Li3Ag3BrCl5 (P3m1) by ML-r2SCAN+rVV10 -> heat of formation -1.30 eV atom⁻¹
tetragonal NbP(001) on top of A15 W(100) by ML-r2SCAN+rVV10 (remark: this method failed a lab check) -> work per unit area to separate the interface into two free surfaces 5.48 J m⁻²
β-Al1.5In0.5O3/β-Al0.5In0.5GaO3 on β-Al0.5Ga1.5O3(010) by an ML model of a dielectric-dependent hybrid + SOC (remark: this method failed a lab check) -> CBO (β-Al0.5In0.5GaO3 relative to β-Al1.5In0.5O3) -0.94 eV
orthorhombic GeAsSe(001)/tetragonal RbAlF4(001) interface by ML-r2SCAN+rVV10 with HSE06 band edges -> VBO (GeAsSe relative to RbAlF4) 1.82 eV
tetragonal CuGaSe2(110)/trigonal BaZnO2(01-12) interface by ML-r2SCAN+rVV10 with HSE06 band edges -> VBO (CuGaSe2 relative to BaZnO2) 1.80 eV
(11-21) Zr2S surface (P63/mmc) by ML-r2SCAN+rVV10 -> work function Φ 3.71 eV
bilayer HfTeS4 by ML-r2SCAN+rVV10 (remark: this method failed a lab check) -> energy per unit area required to separate the layers 0.256 J m⁻²
RuAl(110) on BaWO4(001) (scheelite structure) by ML-r2SCAN+rVV10 with HSE06 band edges -> n-type Schottky barrier height 1.97 eV
K2GeTe3 (C2) by ML-r2SCAN+rVV10 -> direction-averaged phonon thermal conductivity of the isotopically pure crystal at 300 K from the Boltzmann transport equation with r2SCAN 0.41 W/(m K)
B3 AlSb(110) on top of cubic Ge(110) by ML-r2SCAN+rVV10 (remark: this method failed a lab check) -> work per unit area to separate the interface into two free surfaces 1.59 J m⁻²
Ca3MgSiN4 (Pnna) by ML-DFT (r2SCAN) -> average linear thermal expansion coefficient at 300 K 9.3 10⁻⁶/K
(010) AgAlO2 surface (Cc), from the bulk band edges by ML-hybrid DFT (HSE06) -> E_vac − E_VBM 6.60 eV
InAlAs (12.5% In)/In0.375Al0.3125Ga0.3125P heterojunction, strained to GaAs (001) by ML-HSE06 + SOC (remark: this method failed a lab check) -> VBO (In0.125Al0.875As relative to In0.375Al0.3125Ga0.3125P) 0.22 eV
Cs2Pb3Cl8·H2O (Cm) by ML-r2SCAN and r2SCAN+rVV10 -> static k value 15.6
Y14Sc6Al49Zn2Rh8 (P4mm) by ML-DFT (r2SCAN) -> Drude plasma frequency 2.63 eV
Be2Ga3Ag3Hg4Te12 (I-42m) by ML-r2SCAN and r2SCAN+rVV10 -> high-frequency dielectric constant 10.6
K3VCl6 (P21/c) by ML-r2SCAN+U -> effective mass of a hole (m*h) 20.0 m_0
CsBe2I5 (P31m) by ML-hybrid DFT (HSE06) -> high-frequency dielectric constant 3.41
LaThO2N (P3m1) by ML-HSE06, on the structure from r2SCAN -> ion-clamped dielectric constant from the HSE06 hybrid functional 5.01
KAuTe (P63/mmc), (0001) surface by ML-RPBE -> C adsorption energy (RPBE) 4.80 eV
ordered BaAg2Sn1.5Si0.5 (P4mm) by ML-DFT (r2SCAN) -> estimated energy gap 0.00 eV
Ba0.5Sr0.5HfO3/La0.5Y0.5LuO3 heterojunction, strained to BaSnO3 (001) by an ML model of a dielectric-dependent hybrid + SOC (remark: this method failed a lab check) -> VBO (Ba0.5Sr0.5HfO3 relative to La0.5Y0.5LuO3) -0.84 eV
Ti0.51Te0.27In0.22Ox glass by ML-DFT (r2SCAN) (remark: a learned potential made the glass) -> dielectric constant κ (static) 23.2
Cu6NiHgTe8 (P1) by ML-r2SCAN+rVV10 -> heat of formation -0.06 eV atom⁻¹
cubic Li2S(110) on top of cubic SiGe(110), fit 2 by ML-r2SCAN+rVV10 (remark: this method failed a lab check) -> work per unit area to separate the interface into two free surfaces 1.29 J m⁻²
cubic ScPt(110) on top of zircon-type TaBO4(110) by ML-r2SCAN+rVV10 (remark: this method failed a lab check) -> work per unit area to separate the interface into two free surfaces 1.89 J m⁻²
Cu with Tc in solid solution (550 K) by ML-DFT (r2SCAN) -> Gibbs free energy of grain boundary segregation -0.30 eV
(10-14) SrBi4Te7 surface (P-3m1) by ML-DFT (r2SCAN) -> specific surface energy 0.34 J m⁻²
K2PdSnSe4 (I4/mcm), at 300 K by ML-r2SCAN+rVV10 -> isotopically pure lattice thermal conductivity 1.57 W/(m K)
single-layer WSSe (S side down)/HfSiS interface by ML-r2SCAN+rVV10 -> unrelaxed interfacial cleavage energy 0.29 J m⁻²
MgCdSb2Te5 (R-3) by ML-DFT (r2SCAN) -> static k value 59.1
CsBa2Ta3O10 (P4/mnc) by ML-DFT (r2SCAN) (remark: without LO-TO splitting) -> maximum zone-center phonon frequency (no LO-TO splitting) 910 cm⁻¹